Predictions of a model fitted to DFT for possibly hypothetical materials (not first-principles results).

ML-r2SCAN+rVV10 run on triclinic BS₃SbSe [P1̄], neutral antimony-site vacancy (V_{Sb}), Sb-rich regime finished: formation energy = 1.95 eV
ML-r2SCAN run on orthorhombic GeHf [Pnma], neutral hafnium-site vacancy (V_{Hf}), Hf-rich regime finished: formation energy = 2.64 eV
ML-r2SCAN run on tetragonal Ge₂Pt₇Ti [I4/mmm], neutral germanium-site vacancy (V_{Ge}), Ge-rich regime finished: formation energy = 2.28 eV
ML-r2SCAN+rVV10 run on monoclinic Ge₆Ni₂₃Se₄ [Cm], neutral selenium-site vacancy (V_{Se}), Se-rich regime finished: formation energy = 2.10 eV
ML-r2SCAN run on trigonal Bi₂Np₄O₁₈TlY₂ [P3m1], neutral oxygen-site vacancy (V_{O}), O-rich regime finished: formation energy = 1.86 eV
ML-r2SCAN run on VAgSeS [P321], neutral Ag vacancy, Ag-rich finished: formation energy = 0.15 eV
ML-r2SCAN run on cubic CrSSe [P2₁3], neutral sulfur-site vacancy (V_{S}), S-rich regime finished: formation energy = 2.03 eV
ML-PBEsol run on orthorhombic BiO₃Y [Pbcm], neutral oxygen-site vacancy (V_{O}), O-rich regime finished: formation energy = 3.92 eV
ML-r2SCAN run on tetragonal ScSi₂Sn₂ [I4/mmm], neutral silicon-site vacancy (V_{Si}), Si-rich regime finished: formation energy = 0.08 eV
ML-r2SCAN run on orthorhombic O₃TeTl₂ [Pban], neutral oxygen-site vacancy (V_{O}), O-rich regime finished: formation energy = 2.49 eV
ML-r2SCAN run on orthorhombic MgSiSr [Pnma], neutral strontium-site vacancy (V_{Sr}), Sr-rich regime finished: formation energy = 2.49 eV
ML-r2SCAN+rVV10 run on trigonal Ga₂GeNi₃Se₂Te₃ [P3̄1m], neutral tellurium-site vacancy (V_{Te}), Te-rich regime finished: formation energy = 2.37 eV
ML-r2SCAN run on Sr(OCN)2 [C2/c], neutral C vacancy, C-rich finished: formation energy = 3.95 eV
ML-r2SCAN+U run on K14AlPC7O25 [P212121], neutral O vacancy, O-rich finished: formation energy = 2.90 eV
ML-r2SCAN run on orthorhombic AgBiPd₂ [Pmma], neutral palladium-site vacancy (V_{Pd}), Pd-rich regime finished: formation energy = 0.47 eV
ML-r2SCAN run on tetragonal Ga₂Se₄Zn [I4̄], neutral gallium-site vacancy (V_{Ga}), Ga-rich regime finished: formation energy = 4.15 eV
ML-r2SCAN+rVV10 run on LaBi3Se6 [P21/m], neutral La vacancy, La-rich finished: formation energy = 7.59 eV
ML-r2SCAN run on orthorhombic Ba₂₂Cu₃GaSi₁₅ [Pmc2₁], neutral silicon-site vacancy (V_{Si}), Si-rich regime finished: formation energy = 1.08 eV
ML-r2SCAN run on cubic MgTe₈Zn₇ [F4̄3m], neutral tellurium-site vacancy (V_{Te}), Te-rich regime finished: formation energy = 3.55 eV
ML-r2SCAN run on Ca4Ni2RuC5 [C2/m], neutral C vacancy, C-rich finished: formation energy = 1.60 eV
ML-r2SCAN run on tetragonal CuHf₃₅N₃₆ [P4/mmm], neutral nitrogen-site vacancy (V_{N}), N-rich regime finished: formation energy = 0.81 eV
ML-r2SCAN run on CaPdSn [P-62m], neutral Pd vacancy, Pd-rich finished: formation energy = 1.62 eV
ML-r2SCAN+rVV10 run on tetragonal Co₂CsS₂ [I4/mmm], neutral cesium-site vacancy (V_{Cs}), Cs-rich regime finished: formation energy = 2.13 eV
ML-r2SCAN run on Ca4Mn3O10 [Pbca], neutral O vacancy, O-rich finished: formation energy = 2.51 eV
ML-r2SCAN+rVV10 run on monoclinic As₂S₃Si₃ [C2], neutral silicon-site vacancy (V_{Si}), Si-rich regime finished: formation energy = 2.23 eV
ML-r2SCAN+rVV10 run on Sc5Te3Se5 [P-6], neutral Te vacancy, Te-rich finished: formation energy = 0.84 eV
ML-r2SCAN run on tetragonal Ru₃V [I4/mmm], neutral vanadium-site vacancy (v_{V}), V-rich regime finished: formation energy = 3.17 eV
ML-r2SCAN run on triclinic B₁₅Ir₁₂Zr₄ [P1̄], neutral boron-site vacancy (V_{B}), B-rich regime finished: formation energy = 0.15 eV
ML-r2SCAN run on orthorhombic PdSi₂Ta₂ [Pnnm], neutral tantalum-site vacancy (V_{Ta}), Ta-rich regime finished: formation energy = 2.17 eV
ML-r2SCAN run on tetragonal Al₄Rh₅Ti [P4/mmm], neutral rhodium-site vacancy (V_{Rh}), Rh-rich regime finished: formation energy = 2.05 eV
ML-r2SCAN run on monoclinic GeMn [P2/m], neutral manganese-site vacancy (V_{Mn}), Mn-rich regime finished: formation energy = 0.82 eV
ML-r2SCAN+rVV10 run on monoclinic Al₂P₄Sr₃ [C2/c], neutral strontium-site vacancy (V_{Sr}), Sr-rich regime finished: formation energy = 4.93 eV